Machine-learning estimates, not calculations

[estimated r2SCAN+rVV10] Ni (111) (Fm-3m)/MgPSe₃ (0001) (R-3) (remark: this method failed a lab check: work of separation): W_sep = 1.4 J m⁻²
[estimated r2SCAN+rVV10] Pt₂Si (101) (I4/mmm)/ThP (100) (Fm-3m): W_sep = 2.3 J m⁻²
[estimated r2SCAN+rVV10] TiH₂ (101) (I4/mmm)/LaRh (111) (Cmcm): W_sep = 1.8 J m⁻²
[estimated r2SCAN+rVV10] P21212 Pd7Se4(010) on R-3 Mo3Te4(01-12): W_sep = 1.1 J m⁻²
[estimated r2SCAN+rVV10] YF₃ (101) (Pnma)/PbI₂ (0001) (P6₃mc) [4H polytype]: W_sep = 0.2 J m⁻²
[estimated r2SCAN+rVV10] P42/mnm MoO2(100) on Pm-3n Nb3Au(111): W_sep = 3.2 J m⁻²
[estimated r2SCAN+rVV10] TaSb₂ (10-1) (C2/m)/AgScO₂ (11-20) (R-3m) (remark: this method failed a lab check: work of separation): W_sep = 0.7 J m⁻²
[estimated r2SCAN+rVV10] NiGe (101) (Pnma)/ZrSe₂ (0001) (P-3m1) (remark: this method failed a lab check: work of separation): W_sep = 0.8 J m⁻²